# Estimates from a network trained on simulations (not first-principles results)

Within ML-r2SCAN+rVV10 with HSE06 band edges, the InSiTe₃ (0001)/Cu₃NbSe₄ (110) interface is found to have a valence offset (film less substrate) of -0.31 eV.
the ZnTe (100)/SnO₂ (100) interface, lattice match 3 was studied in ML-r2SCAN+rVV10 with HSE06 band edges, where its valence offset (film less substrate) equals 3.28 eV.